Approximate values from a learned model for possibly hypothetical materials.

At the ML-DFT-r2SCAN level, CuMgAlTe₃(221̄) (Cc, no. 9) shows an E_vac − E_VBM of 5.15 eV.

According to ML-r2SCAN+rVV10, the (001) surface of Rb2CaO2 (Pbcn) has an E_vac − E_VBM of 2.16 eV.

At the ML-r2SCAN+rVV10 level, ordered GaSb₀.₂₅As₀.₅P₀.₂₅(113) (Cmcm, no. 63) shows an E_vac − E_VBM of 5.05 eV.

At the ML-DFT-r2SCAN level, lead metagermanate(0001) (R3̄, no. 148) shows an E_vac − E_VBM of 5.05 eV.

According to ML-DFT-r2SCAN, NdYSc₂O₆(101) (P4₂/nmc, no. 137) (remark: 4f levels left out) has an E_vac − E_VBM of 5.72 eV.

At the ML-DFT-r2SCAN level, Li₂CS₃(210) (P2₁, no. 4) shows an E_vac − E_VBM of 5.71 eV.

At the ML-DFT-r2SCAN level, InBCl₄(100) (P2₁2₁2₁, no. 19) shows an E_vac − E_VBM of 7.10 eV.

At the ML-r2SCAN+rVV10 level, Be₄Te₃O(101) (I4̄2m, no. 121) shows an E_vac − E_VBM of 5.55 eV.

At the ML-DFT-r2SCAN level, C₁₂H₁₅N₅O₃(001) (Ama2, no. 40) shows an E_vac − E_VBM of 5.44 eV.

At the ML-DFT-r2SCAN level, Fe₂VO₅(100) (C2/c, no. 15) shows an E_vac − E_VBM of 5.15 eV.

At the ML-r2SCAN+rVV10 level, IrAsSe(001) (Pbca, no. 61) shows an E_vac − E_VBM of 5.42 eV.

According to ML-r2SCAN+rVV10, the (10-14) surface of SrCdS2 (R-3m) has an E_vac − E_VBM of 4.97 eV.

At the ML-DFT-r2SCAN level, Ba₂Zr₃O₈(001) (C2/m, no. 12) shows an E_vac − E_VBM of 4.56 eV.

According to ML-DFT-r2SCAN, RbHgTeF(111) (Pmma, no. 51) has an E_vac − E_VBM of 4.59 eV.

According to ML-DFT-r2SCAN, the (010) surface of RbLaCdTe3 (Cmcm) has an E_vac − E_VBM of 3.67 eV.

At the ML-r2SCAN+rVV10 level, the (10-11) surface of K4Ba4BiSb3 (R-3m) shows an E_vac − E_VBM of 2.59 eV.